- hexagonal Ru (ruthenium) [P6_3/mmc, hexagonal], single niobium impurity atom: ML-DFT (r2SCAN) ΔH_sol (elemental solute reference) -0.55 eV